ZrSe₄ (space group P2₁/m, monoclinic) by ML-r2SCAN+rVV10 -> formation enthalpy -0.95 eV per atom
MnGeTeO₆ (space group Pmma, orthorhombic) by ML-r2SCAN+U -> formation enthalpy -1.64 eV per atom
YCoPO₄ (space group Cc, monoclinic) by ML-r2SCAN+U -> formation enthalpy -2.67 eV per atom
Ca₃Ga₂Ge₃ (space group Cmcm, orthorhombic) by ML-r2SCAN -> formation enthalpy -0.58 eV per atom
Eu3Dy2Si3 (space group Fmm2) by ML-r2SCAN -> formation enthalpy -0.64 eV per atom
HfNbGa₂Ag₂Hg₄S₁₂ (space group C2, monoclinic) by ML-r2SCAN+rVV10 -> formation enthalpy -0.62 eV per atom
Ag₃SnPdRh (space group Cmmm, orthorhombic) by ML-r2SCAN -> formation enthalpy -0.12 eV per atom
Be₂CO₄ (space group I4̄2d, tetragonal) by ML-r2SCAN+rVV10 -> formation enthalpy -2.24 eV per atom